At the ML-r²SCAN level, Bi4LiAsTe2 (P2/m) shows a maximum ρλ over the transport axes of 42 ×10⁻¹⁶ Ω m².
According to ML-r²SCAN, GaIr<sub>2</sub>La<sub>2</sub> (Immm) has a maximum ρλ over the transport axes of 24 ×10⁻¹⁶ Ω m².
According to ML-r2SCAN+rVV10, IrLa<sub>2</sub>Si (R3m) has a maximum ρλ over the transport axes of 33 ×10⁻¹⁶ Ω m².
At the ML-r²SCAN level, Ag<sub>4</sub>CaCu<sub>2</sub>La (R-3m) shows a maximum ρλ over the transport axes of 23 ×10⁻¹⁶ Ω m².
According to ML-r²SCAN, As<sub>2</sub>Ni<sub>6</sub>Sb<sub>4</sub>Sr<sub>3</sub> (Immm) has a maximum ρλ over the transport axes of 32 ×10⁻¹⁶ Ω m².
At the ML-r²SCAN level, AgMgNiPd (R3m) shows a maximum ρλ over the transport axes of 14 ×10⁻¹⁶ Ω m².
According to ML-r²SCAN, FeSn2 (C2/m) has a maximum ρλ over the transport axes of 21 ×10⁻¹⁶ Ω m².
At the ML-r²SCAN level, As<sub>5</sub>Cu<sub>20</sub>P<sub>10</sub>Sc<sub>2</sub>Y<sub>3</sub> (P4/nmm) shows a maximum ρλ over the transport axes of 72 ×10⁻¹⁶ Ω m².
According to ML-r²SCAN, ScSr<sub>3</sub> (P6<sub>3</sub>cm) has a maximum ρλ over the transport axes of 72 ×10⁻¹⁶ Ω m².
At the ML-r²SCAN level, Fe<sub>3</sub>Pd<sub>12</sub>Pt (P4/mmm) shows a maximum ρλ over the transport axes of 14 ×10⁻¹⁶ Ω m².
At the ML-r²SCAN level, Hf<sub>4</sub>NbRu<sub>5</sub> (I4<sub>1</sub>/amd) shows a maximum ρλ over the transport axes of 26 ×10⁻¹⁶ Ω m².
According to ML-r²SCAN, Al<sub>8</sub>Ca<sub>6</sub>Ni<sub>8</sub>Pd<sub>4</sub>Rh<sub>4</sub>Y<sub>3</sub> (Cm) has a maximum ρλ over the transport axes of 31 ×10⁻¹⁶ Ω m².
At the ML-r²SCAN level, HfTiGe (Pmmn) shows a maximum ρλ over the transport axes of 40 ×10⁻¹⁶ Ω m².
At the ML-r2SCAN+rVV10 level, BaZn (R-3m) shows a maximum ρλ over the transport axes of 45 ×10⁻¹⁶ Ω m².
At the ML-r²SCAN level, CaCu3 (Cmcm) shows a maximum ρλ over the transport axes of 19 ×10⁻¹⁶ Ω m².
According to ML-r²SCAN, C<sub>2</sub>P<sub>4</sub>Y<sub>9</sub>Zr<sub>3</sub> (Cmcm) has a maximum ρλ over the transport axes of 70 ×10⁻¹⁶ Ω m².